crystal, space group, functional, remark, result
Li2Ge2S5, Cmcm, ML-r2SCAN meta-GGA, -, effective mass of electrons 1.03 m_e
amorphous Mg43Si39Ru18 oxynitride with 40% N, -, ML-r2SCAN meta-GGA, a learned potential made the glass, predicted energy gap including band tails 2.33 eV
Hf(0001)/LaAlO₃(101̄0) (rhombohedral perovskite type) stack, -, ML-r2SCAN+rVV10, this method failed a lab check, interface separation energy 1.96 J/m²
CsTl2AgBr4, Cmcm, ML-r2SCAN+rVV10, -, hole effective mass 1.14 m_e